These calculated values have been blurred a little, so none is exact.

If approximate HSE06 is used for beryllium substituted for germanium or silicon at the interface of Ge grown on Si(111) (2D concentration of 1.95×10¹⁴ atoms per cm²), the resulting relative energy when substituting for Ge in the bulk-like region of Ge (main interface site = 0) is about -0.2 eV.
The entry for W on In's site in InGaZnO4 (P2/m, an ordered alloy) (remark: W_In(+3) may not be converged) records the approximate PBE0 (3+/2+) charge transition level above the VBM as about 2.85 eV.
The approximate r2SCAN+rVV10 ideal work of separation (unrelaxed) for monolayer ZrNCl on Ru(0001) is 0.64 J m⁻².
The short answer is that the approximate HSE06 migration barrier along [0 1 0] for Mgᵢ migration in indium gallium zinc oxide (InGaZnO₄) (P2/m, #10, ordered crystalline, 2+ charge state) is 0.6 eV.
Based on approximate r2SCAN+rVV10 with HSE06 band edges, the valence-band edge of the film above that of the substrate for Pnma BiCuS2(100) on Fm-3m SrF2(111) is estimated at about 4.84 eV.
Modelling a vertical GeSe/Sb₂Te₂Se heterostructure of monolayers with approximate r2SCAN+rVV10 with HSE06 band edges, one finds that the conduction-band edge of the top layer above that of the bottom layer is about 0.87 eV.
For the valence-band edge of the film above that of the substrate for the ZnSiAs₂(110)/CaI₂(0001) heterojunction, the approximate r2SCAN+rVV10 with HSE06 band edges value is 1.35 eV.
In the approximate r2SCAN (Ansatz, unrelaxed, k points: 2) description of the Al-doped a-Ti₀.₅₀(Si,Ge)0.50/Si₀.₅Ge₀.₅ contact (sample 10, dopant on Ge site 2 in plane 1, next to 3 Ti, 2 Ge and 1 Si), the dopant segregation energy referenced to the bulk is about -0.17 eV.
For the Sn–C complex (SnSi–CSi) in Si-I, the approximate HSE06 binding energy of the complex (E_F at the CBM, positive means attraction) is 0.24 eV.
Question: For Te in place of Ge or Si at the interface of Si0.75Ge0.25 on Si(110) (0.6×10¹⁴ per cm²) (remark: the alloy is an ordered stand-in), what is the E(impurity at interface) − E(impurity in bulk Si) in approximate r2SCAN? Answer: about -0.05 eV.
With exchange and correlation described by approximate r2SCAN, the migration barrier along [0 1 0] for Cl migration by the interstitial mechanism in Al2O3 (C2/m, θ-phase, charge +1) is 0.09 eV.
In this work, the binding energy of the complex (neutral pair from neutral constituents, positive means attraction) for Al on Hf's site next to Si on Hf's site in HfO2 (Pca21) at the approximate HSE06 level is 0.67 eV.
For NbC(100)/GdScO₃(001) (remark: this method failed a lab check: a barrier's change between two metals on one substrate; 4f levels left out), approximate r2SCAN+rVV10 with HSE06 band edges gives the Schottky barrier Φ_n as 3.21 eV.
For the migration barrier along [0 0 1] for Auᵢ migration in tin oxide (SnO₂) (P4₂/mnm, #136, rutile, 1+ charge state), the approximate HSE06 value is about 0.38 eV.
As for Ag(100)/Te₂SO₇(010) (remark: this method failed a lab check: a barrier's change between two metals on one substrate), the Schottky barrier Φ_n with approximate r2SCAN+rVV10 with HSE06 band edges comes out at 0.3 eV.
For the valence-band edge of the first layer above that of the second layer for MgTe/CdSe0.125Te0.875 on MgTe(001), the approximate HSE06 with spin–orbit coupling value is about -0.70 eV.
